| compound | space group | functional | Im ε_inter at ħω = 0.5 eV |
|---|---|---|---|
| triclinic Al2 In6 Mn13 | P-1, triclinic | ML-r²SCAN | 79 |
| monoclinic C1 La6 Se5 | C2/m, monoclinic | ML-r²SCAN | 27.7 |
| trigonal Ag4 Au6 Pd3 Sr4 Zr1 | P31m, trigonal | ML-r²SCAN | 72 |
| Nb3CP | Cmcm | ML-r²SCAN | 75 |
| orthorhombic Au1 Ba6 S2 Se3 | Pmm2, orthorhombic | ML-r²SCAN | 5.6 |
| tetragonal Ba1 Ge2 Ni1 Pt1 | I-4m2, tetragonal | ML-r²SCAN | 35.5 |
| Sr2IrBe | R3m | ML-r²SCAN | 33.4 |
| Ca3ScP5 | P63/mcm | ML-r²SCAN | 5.3 |
| tetragonal As2 V5 Zr1 | P-4m2, tetragonal | ML-r²SCAN | 82 |
| hexagonal Ni1 Sn3 Zr5 | P6_3/mcm, hexagonal | ML-r²SCAN | 57 |
| orthorhombic Co1 Cr6 Nb1 Pt8 Ru1 | Imma, orthorhombic | ML-r²SCAN | 95 |
| tetragonal Ga2 Ir7 Y1 | I4/mmm, tetragonal | ML-r²SCAN | 86 |
| Mn2Pd3Cu2 | C2/m | ML-r²SCAN | 58 |
| tetragonal Ir3 Ru1 Sc4 | P4/mmm, tetragonal | ML-r²SCAN | 63 |
| hexagonal La1 Ni1 Pd4 | P-6m2, hexagonal | ML-r²SCAN | 53 |
| hexagonal Au1 Cu1 Y1 | P-62m, hexagonal | ML-r²SCAN | 85 |